* SrNiMoN [P4/nmm]: ML-r2SCAN density of states at the Fermi level 0.507 per eV per atom